Calculated results with some random noise added

Within approximate HSE06, the C_B-C_B pair in BN (space group F-43m) is found to have a binding energy of the complex formed via C_B(-1) + C_B(+1) → C_B–C_B(0) of 1.89 eV.
Ge replacing a La atom next to a V_La vacancy in hexagonal La2O3 (space group P-3m1) was studied in approximate HSE06 (remark: Ge_La–v_La can rearrange into a lower defect), where its binding energy (attraction positive) for Ge_La(+1) + v_La(-3) → Ge_La–v_La(-2) equals 0.65 eV.
Within approximate HSE06, a complex of the Be-on-Ga substitution and interstitial H at nearest-neighbour separation in zinc-blende GaAs (remark: at or just beyond a band edge in HSE06) is found to have a 0/-2 transition level relative to the CBM (downward) of -0.08 eV.
Ba on the Hf sublattice and Ba on the Hf sublattice side by side in monoclinic HfO2 (space group P21/c) was studied in approximate HSE06, where its fixed-charge binding energy for Ba_Hf(-2) + Ba_Hf(-2) → Ba_Hf–Ba_Hf(-4) equals 0.38 eV.
Within approximate HSE06, F in place of one O atom paired with substitutional N on the O sublattice in rutile GeO2 is found to have a +1/0 thermodynamic level (from VBM) of 1.54 eV.
Within approximate HSE06, a complex of Mg at a site normally held by Si and one Li atom in an interstitial position at nearest-neighbour separation in α-quartz SiO2 is found to have a pair binding energy at total charge 0 of 1.91 eV.
The F_O–V_O complex [+1] in SnO (space group P4/nmm) (tetragonal) was studied in approximate r2SCAN, where its migration barrier (within the (0 0 1) plane) equals 1.48 eV.
Within approximate r2SCAN, the -5 state of Y_Ti–V_Ti pair in TiO2 (anatase) (remark: The guest and the vacancy have formal charges of one sign, so they may repel, and be kept together only by the definition) is found to have a migration barrier (along [0 1 0]) of 2.74 eV.
La substituting for Zr paired with Mg on the Hf site in HfZrO4 (space group Pc) (an ordered alloy) was studied in approximate HSE06, where its energy gain upon La_Zr(-1) + Mg_Hf(-2) → La_Zr–Mg_Hf(-3) equals -0.64 eV.
One Y atom in place of a host Hf atom adjacent to P substituting for Si in HfSiO4 (space group I41/amd) was studied in approximate HSE06, where its binding energy for P_Si(-1) + Y_Hf(-1) → P_Si–Y_Hf(-2) equals 0.1 eV.
Within approximate HSE06, the nearest-neighbour configuration of the F-on-O substitution and one N atom in place of a host O atom in wurtzite ZnO (space group P63mc) is found to have a binding energy (positive if they attract) (F_O(+1) + N_O(-1) → F_O–N_O(0)) of 0.62 eV.
One Se atom in place of a host S atom and a vacant Mo site on neighbouring sites in bulk 2H-MoS2 was studied in approximate HSE06, where its transition level for -1/-2 relative to the VBM equals 0.46 eV.
A complex of lithium in place of one aluminum atom and a hydrogen atom at an interstitial site in wurtzite AlN (space group P63mc) was studied in approximate HSE06, where its reaction energy gain for Li_Al(-2) + H_i(+1) → Li_Al–H_i(-1) equals 2.14 eV.
The V_O-V_O complex in α-Al2O3 was studied in approximate HSE06, where its -1/-2 thermodynamic level (from VBM) equals 7.63 eV.
Within approximate HSE06, a W_In substitution paired with a H interstitial in bixbyite In2O3 (space group Ia-3) is found to have an energy gain upon W_In(+3) + H_i(+1) → W_In–H_i(+4) of -0.9 eV.
The interstitial Ar atom carrying total charge 0 in InGaZnO4 (space group P2/m) (ordered crystalline) was studied in approximate r2SCAN, where its kinetic barrier to long-range diffusion (along [0 1 0]) equals 0.5 eV.
A single Si atom replacing C immediately neighbouring Ga at a site normally held by Si in 4H-SiC was studied in approximate HSE06 (remark: Ga_Si–Si_C can rearrange into a lower defect), where its binding energy (attraction positive) for Ga_Si(-1) + Si_C(0) → Ga_Si–Si_C(-1) equals -0.2 eV.
Within approximate HSE06, the C_O-Ti_Ga complex in β-Ga2O3 is found to have a binding energy (positive if they attract) (C_O(0) + Ti_Ga(+1) → C_O–Ti_Ga(+1)) of -0.07 eV.
Within approximate HSE06, one Hf atom in place of a host Al atom next to the N_O substitutional defect in rhombohedral perovskite LaAlO3 (remark: Hf_Al–N_O(+5) is lower with its parts further apart; Hf_Al–N_O(+5) may not be converged; Hf_Al–N_O(+4) has rearranged away from the named sites; Hf_Al–N_O(+4) may not be converged) is found to have a location of ε(+5/+4) above the valence band edge of 0.03 eV.
Within approximate HSE06, the nearest-neighbour pair of the Zr-on-Y substitution and F on the O sublattice in C-type Y2O3 is found to have a transition level above valence band (0/-1) of 5.44 eV.
Within approximate HSE06, a nearest-neighbor pair of selenium in place of one phosphorus atom and phosphorus in place of one indium atom in zinc-blende InP is found to have a defect-pair binding energy for P_In(0) + Se_P(+1) → P_In–Se_P(+1) of 1.48 eV.
The La-on-Ca substitution as a nearest neighbour of substitutional La on the Ca site in fluorite CaF2 was studied in approximate HSE06, where its binding energy (positive if they attract) (between neutral defects) equals 1.41 eV.
Within approximate HSE06, a Na_Cu substitution next to Na at a Cu site in Cu2O (space group Pn-3m) is found to have a binding energy (positive if they attract) (Fermi level at the valence band's top) of 0.21 eV.
The Au_Si-In_Si pair in silicon was studied in approximate HSE06, where its binding energy (attraction positive) for Au_Si(+1) + In_Si(-1) → Au_Si–In_Si(0) equals 1.4 eV.